ML-r²SCAN predicts that Rb4CuZn3F12 [I4/mmm] (remark: without LO-TO splitting) has a highest-frequency Γ mode without LO–TO splitting of 512 cm⁻¹.
ML-r2SCAN+U predicts that Bi2FeO6Sr [R3] (remark: without LO-TO splitting) has a highest-frequency Γ mode without LO–TO splitting of 559 cm⁻¹.
ML-r²SCAN gives GeO5Yb2 [P2_1/c] (remark: without LO-TO splitting) a highest-frequency Γ mode without LO–TO splitting of 819 cm⁻¹.
ML-r2SCAN+U predicts that Ba3Cu2MnO6 [P-3m1] (remark: without LO-TO splitting) has a highest-frequency Γ mode without LO–TO splitting of 628 cm⁻¹.
ML-r2SCAN+rVV10 gives BrRb [Cmcm] (remark: without LO-TO splitting) a highest-frequency Γ mode without LO–TO splitting of 114 cm⁻¹.
ML-r²SCAN gives martensitic Co2NbSn (remark: without LO-TO splitting) a highest-frequency Γ mode without LO–TO splitting of 267 cm⁻¹.
ML-r2SCAN+rVV10 gives Br4GaK [P2/c] (remark: without LO-TO splitting) a highest-frequency Γ mode without LO–TO splitting of 287 cm⁻¹.
ML-r²SCAN predicts that K2IrAgH6 [P-3m1] (remark: without LO-TO splitting) has a highest-frequency Γ mode without LO–TO splitting of 1979 cm⁻¹.
ML-r2SCAN+rVV10 gives Ba2P2Zn [Cmc2_1] (remark: without LO-TO splitting) a highest-frequency Γ mode without LO–TO splitting of 272 cm⁻¹.
ML-r2SCAN+rVV10 predicts that LiYSe2 [R-3m] (remark: without LO-TO splitting) has a highest-frequency Γ mode without LO–TO splitting of 260 cm⁻¹.
ML-r²SCAN gives Ge2ON2 [Amm2] (remark: without LO-TO splitting) a highest-frequency Γ mode without LO–TO splitting of 975 cm⁻¹.
ML-r2SCAN+U predicts that BaMo2O3(PO4)(P2O7) [Cc] (remark: without LO-TO splitting) has a highest-frequency Γ mode without LO–TO splitting of 1196 cm⁻¹.